Estimated by a model fitted to DFT

We ran estimated HSE06 on Ge on Ga's site next to Hf on Ga's site in alpha-GaN and found that its binding energy (attraction positive) for Ge_Ga(+1) + Hf_Ga(+1) + 2 e⁻ → Ge_Ga–Hf_Ga(0) is -0.43 eV.
When B migration by the interstitial mechanism in HfO2 [Pca21] (polar orthorhombic, charge +1) is calculated with ML-r2SCAN, the migration energy is 1.32 eV.
We ran ML-estimated HSE06 on Au in place of one C atom paired with a F_i interstitial in 4H-SiC [P63mc] (remark: shallow levels aren't counted) and found that its position of the -2/-3 level above the VBM is 3.14 eV.
When the P-on-Si substitution and a single S atom replacing O on neighbouring sites in quartz (SiO2) [P3221] is calculated with ML-estimated HSE06, the binding energy of the neutral pair is 0.74 eV.
We ran ML-predicted HSE06 on substitutional Ge on the Al site and Zn on the Al sublattice side by side in theta-Al2O3 (remark: shallow levels aren't counted) and found that its ε(+1/0) measured down from the conduction band edge is 6.14 eV.
We ran ML-predicted r2SCAN on Cd atom at an interstitial site with charge 0 in Si [Fd-3m] (diamond-cubic) and found that its energy barrier for diffusion (excluding formation) is 0.86 eV.
When a complex of indium at a hafnium site and phosphorus replacing a zirconium atom in HfZrO4 [Pc] (an ordered alloy) is calculated with ML-HSE06 (remark: shallow levels aren't counted), the -2/-4 charge-state transition energy above the VBM is 5.07 eV.
We ran surrogate r2SCAN on interstitial F diffusion in InGaAs2 [P-4m2] (ordered zinc-blende, charge +1) and found that its activation energy for migration is 0.92 eV.
When a single Ca atom replacing Ga paired with Cu on the Ga sublattice at nearest-neighbour distance in ZB GaAs is calculated with estimated HSE06, the neutral-state association energy is 0.26 eV.
We ran ML-HSE06 on I on O's site next to interstitial F in monoclinic ZrO2 and found that its binding energy with the Fermi level at the host's own trapped hole's level is 0.99 eV.
We ran estimated HSE06 on Si occupying one Al site adjacent to the P-on-Al substitution in wurtzite AlN and found that its complex binding energy for total charge +3 is -1.13 eV.
When vacancy-mediated fluorine diffusion in GaP [F-43m] (zinc-blende, on P's site, paired with a vacancy of P, charge +1) is calculated with estimated HSE06, the diffusion barrier is 2.71 eV.
We ran estimated HSE06 on the Cu-on-Ge substitution as a nearest neighbour of a vacancy on the O sublattice in quartz-type GeO2 and found that its binding energy (positive if they attract) (Cu_Ge(-1) + v_O(+1) → Cu_Ge–v_O(0)) is 3.85 eV.
We ran estimated HSE06 on As_La with a neighbouring V_La carrying total charge -3 in La2O3 [P-3m1] (hexagonal) and found that its kinetic barrier to long-range diffusion is 1.84 eV.
When the W_Mo-Cl_i pair in 2H-MoS2 [P63/mmc] is calculated with surrogate HSE06, the reaction energy gain for W_Mo(0) + Cl_i(-1) → W_Mo–Cl_i(-1) is 0.15 eV.